Estimated by a model fitted to DFT

Compound; Symmetry; System; Method; Remark; Result
baddeleyite-type HfO2; -; Sr–Li complex (Sr_Hf–Li_Hf); surrogate HSE; -; binding energy (positive if they attract) (Li_Hf(-1) + Sr_Hf(-2) → Li_Hf–Sr_Hf(-3)) 0.94 eV
ordered crystalline InGaZnO4; P2/m, #10; He hopping between interstitial positions, +2 charge state; estimated HSE; -; migration barrier 1.24 eV
Si-I; -; Mn–F complex (Mn_i–F_i); ML-predicted HSE; shallow levels aren't counted; transition level below conduction band (+1/0) 0.53 eV
corundum Al2O3; R-3c, #167; Mo hopping between interstitial positions, +6 charge state; ML-predicted HSE; -; migration barrier 4.84 eV
3C-SiC; F-43m, #216; Ge–C complex (Ge_Si–C_Si); ML-HSE; -; binding energy (positive if they attract) (C_Si(0) + Ge_Si(0) → C_Si–Ge_Si(0)) 0.02 eV
monoclinic ZrO2; -; P–Ga complex (P_O–Ga_Zr); ML-predicted HSE; -; binding energy (positive if they attract) (Ga_Zr(-1) + P_O(+5) → Ga_Zr–P_O(+4)) 3.11 eV
rutile TiO2; P4_2/mnm, #136; Ni hopping between interstitial positions, neutral; ML-predicted r²SCAN; -; migration barrier 0.57 eV
β-Ga2O3; C2/m, #12; Li–Cl complex (Li_i–Cl_i); surrogate HSE; -; binding energy (positive if they attract) (Cl_i(+1) + Li_i(+1) → Cl_i–Li_i(+2)) -0.08 eV
zinc blende GaP; F-43m, #216; vacancy–Mg complex (Vac_P–Mg_Ga); ML-estimated HSE; shallow levels aren't counted; transition level above valence band (+2/0) 0.34 eV
alpha-quartz SiO2; -; Li–Sc complex (Li_i–Sc_Si); ML-estimated HSE; -; binding energy (positive if they attract) (Sc_Si(-1) + Li_i(-1) → Sc_Si–Li_i(-2)) 0.01 eV
zinc blende Si0.5Ge0.5; -; vacancy–O complex (Vac_Ge–O_Ge), an ordered alloy; ML-predicted HSE; shallow levels aren't counted; transition level above valence band (0/-1) 0.62 eV
cubic In2O3; -; Ca–As complex (Ca_In–As_In); ML-estimated HSE; shallow levels aren't counted; transition level above valence band (+2/+1) 0.21 eV
cubic BN; -; Fe–Al complex (Fe_B–Al_B); ML-HSE; -; binding energy (positive if they attract) (between neutral defects) -0.04 eV
alpha-quartz GeO2; P3121; interstitial Cr next to interstitial H; ML-HSE; shallow levels aren't counted; transition level above valence band (+3/+2) 2.4 eV
cubic GaAs; -; H–Re complex (H_i–Re_Ga); ML-HSE; -; binding energy (positive if they attract) (Fermi level at the conduction band's bottom) 0.61 eV
zircon-type HfSiO4; I4_1/amd, #141; Re hopping between interstitial positions, neutral; estimated r²SCAN; -; migration barrier 1.18 eV
ordered Hf0.5Zr0.5O2; Pc, #7; vacancy–Lu complex (Vac_Hf–Lu_Zr), an ordered alloy; surrogate HSE; -; binding energy (positive if they attract) (Lu_Zr(-1) + v_Hf(-2) → Lu_Zr–v_Hf(-3)) 0.05 eV
rhombohedral LaAlO3; -; Zn–Ag complex (Zn_La–Ag_Al); ML-predicted HSE; shallow levels aren't counted; transition level above valence band (-1/-2) 1.27 eV
2H-MoS2; -; Hf–Cl complex (Hf_Mo–Cl_S); surrogate HSE; -; binding energy (positive if they attract) (between neutral defects) 1.68 eV
fluorite CaF2; -; Hf–Hf complex (Hf_Ca–Hf_Ca); estimated HSE; -; binding energy (positive if they attract) (Fermi level at the conduction band's bottom) -0.2 eV
cubic diamond (C); -; Cr–Be complex (Cr_C–Be_C); ML-HSE; shallow levels aren't counted; transition level above valence band (+1/0) 1.64 eV
Mg1 O1; Fm-3m, #225; F–Zn complex (F_i–Zn_Mg); estimated HSE; shallow levels aren't counted; transition level above valence band (0/-1) 1.54 eV
B4 ZnO; -; Li–vacancy complex (Li_i–Vac_O); surrogate HSE; -; binding energy (positive if they attract) (v_O(+2) + Li_i(+1) → v_O–Li_i(+3)) -0.88 eV
β-Si3N4; -; complex formed by a vanadium interstitial and a Si antisite on the N site; estimated HSE; -; binding energy (positive if they attract) (Si_N(+1) + vanadium_i(+2) → Si_N–vanadium_i(+3)) -0.3 eV